* BaSnSb (P4/nmm), (111) surface: ML-r2SCAN+rVV10 work function 3.5 eV
* Be2GeO4 (R-3, No. 148): ML-r2SCAN, quasi-harmonic to first order mean linear thermal expansion at 300 K by r2SCAN 3 10⁻⁶/K
* CuVO4 (C2/m, No. 12): ML-HSE06 estimated band gap 1.8 eV
* a-SiO2/(Ti,Ca)Ox/a-HfO2 (Ti:Ca = 75:25 in the interlayer): ML-r2SCAN (remark: a learned potential made the glass; this method failed a lab check; the HfO2 is largely crystalline) threshold shift -0.27 V
* Ca2GeO4 (Pnma), O vacancy: ML-HSE06 (remark: further charges may be stable) transition level above valence band (+1/0) 2.5 eV
* amorphous Te50Ba40Si10 oxide: ML-r2SCAN (remark: a learned potential made the glass) static dielectric constant 13
* Sc2S3 (P321, No. 150), (01-11) surface: ML-r2SCAN+rVV10 ionization energy 6.1 eV
* Sr4Al6S12Se (I-43m, No. 217): ML-r2SCAN mean lattice thermal conductivity with one isotope of each element at 300 K by the Boltzmann equation in r2SCAN 0.8 W/(m K)
* AgBSe2 (Pna21, No. 33), V_Ag defect: ML-HSE06 (remark: further charges may be stable) transition level above valence band (0/-1) 0.1 eV
* ReSnI6 (P-31c, No. 163): ML-r2SCAN and r2SCAN+rVV10 electronic permittivity 7.5
* LaSeF (Pnma, No. 62): ML-r2SCAN+rVV10 shear modulus 36 GPa
* YGa on diamond(111): ML-r2SCAN with HSE06 band edges (remark: this method failed a lab check) electron barrier 4.0 eV
* brownmillerite Ca2Al2O5, Se_O defect: ML-r2SCAN with HSE06 band edges (remark: further charges may be stable) transition level above valence band (0/-1) 4.6 eV
* MnV2C2 (R-3m): ML-r2SCAN, quasi-harmonic to first order mean linear thermal expansion at 300 K by r2SCAN 6 10⁻⁶/K
* Sr2Ca2Zr7Sn7O32 (P-1, No. 2): ML-HSE06 static dielectric constant 22
* CaRh5Sb2 (Immm): ML-r2SCAN plasma frequency 3.5 eV
* Y3Ge5 on β-Ga2O3(001): ML-r2SCAN interface energy -2.3 J/m²
* ScNb2AlZn2 (R-3m, No. 166), (01-18) surface: ML-r2SCAN work function 4.0 eV
* La4Sc8Ga9Pd3 (P3, No. 143): ML-r2SCAN bulk modulus 75 GPa
* ordered Ba0.875Sr0.125NaPS4 (Pmm2, No. 25), (110) surface: ML-r2SCAN+rVV10 ionization energy 5.2 eV
* La2BaPdO6 (R-3): ML-r2SCAN mean electron effective mass 2.0 m_e
* TiNi on Si(111): ML-r2SCAN with HSE06 band edges (remark: this method failed a lab check) electron barrier 0.3 eV
* AlVCO4 (P4122, No. 91): ML-r2SCAN+U shear modulus 97 GPa
* film of SnSb2Te4(0001) (R-3m) on CuInS2(101) (I-42d): ML-r2SCAN+rVV10 with HSE06 band edges valence offset (film less substrate) 0.6 eV
* Pd(Ge) alloy at 600 K: ML-r2SCAN free energy of segregation to grain boundaries -0.6 eV
* Sr3HfTi2O9 (Pnnm, No. 58): ML-r2SCAN+U mean electron effective mass 0.8 m_e
* BiSc(BO3)2 (R-3, No. 148), T = 300 K: ML-r2SCAN isotopically pure lattice thermal conductivity 5 W/(m K)
* BaSrZnIn (Pnma): ML-r2SCAN formation energy -0.3 eV/atom
* K2Li4UO6 (P-3m1, No. 164): ML-r2SCAN mean electron effective mass 27 m_e
* Mn3VO6 (Cmc21, No. 36), T = 300 K: ML-r2SCAN isotopically pure lattice thermal conductivity 2.5 W/(m K)
* amorphous Ga10Ge6Te84: ML-r2SCAN+rVV10 (remark: a learned potential made the glass) formation energy 0.0 eV/atom
* Ta14WIr (Cmmm, No. 65): ML-r2SCAN plasma frequency 5.7 eV